Machine-learning estimates, not calculations

Formula & Space group & System & Theory & Result \\
\hline
c-Si & - & substitutional As on the Si sublattice paired with a Li atom at an interstitial site & ML-predicted HSE06 & stabilization energy of the pair in As_Si(+1) + Li_i(+1) + 2 e⁻ → As_Si–Li_i(0) 0.04 eV \\
polar orthorhombic HfO2 & - & Ca atom occupying a Hf site next to a Si atom occupying a Hf site & ML-estimated HSE06 & energy lowering upon pairing, Ca_Hf(-2) + Si_Hf(0) → Ca_Hf–Si_Hf(-2) 0.58 eV \\
α-Al2O3 & R-3c & complex of Be at an Al site and a Zn atom occupying an Al site & ML-HSE06 & binding energy for all-neutral constituents 0.56 eV \\
4H-SiC & - & nearest-neighbor pair of a Cr interstitial and Au at a Si site & ML-HSE06 & energy lowering upon pairing, Au_Si(-2) + Cr_i(+1) → Au_Si–Cr_i(-1) 2.61 eV \\
wurtzite GaN & - & substitutional Ta on the Ga site directly beside an interstitial Be atom & ML-predicted HSE06 & binding energy of the +1 complex 0.79 eV \\